Rough figures, taken from calculations and perturbed at random

1. β-Ga2O3, nearest-neighbor pair of Ge in place of one Ga atom and a Fe_Ga substitution: approximate HSE06 +2/+1 charge-state transition energy above the VBM 0.36 eV
2. 4H-SiC, C_Si-Mg_Si complex: approximate HSE06 transition level above valence band (-1/-2) 1.18 eV
3. monoclinic HfO2, Y atom occupying a Hf site: approximate HSE06 0/-1 level relative to the VBM -0.02 eV
4. wurtzite GaN, single Ga vacancy as a nearest neighbour of the Be-on-Ga substitution: approximate HSE06 (remark: Be_Ga–v_Ga can rearrange into a lower defect) transition level above valence band (-1/-2) 1.33 eV
5. α-Al2O3, Zn on the Al sublattice in the first coordination shell of a single N atom replacing O: approximate HSE06 (remark: the host may rearrange around N_O–Zn_Al(+3)) position of the +3/+2 level above the VBM 1.26 eV